Estimates from a network trained on simulations (not calculations).

Within ML-r2SCAN shifted to the HSE06 gap, BaSrBiNpO6 (P-1) is found to have a birefringence at a wavelength of 589 nm of 0.04.
Within ML-r2SCAN meta-GGA, Ba4Ca3In3N2 (Cmmm) is found to have an optical absorption per unit volume of a small spherical particle in water between 400 and 700 nm of 20 μm²/μm³.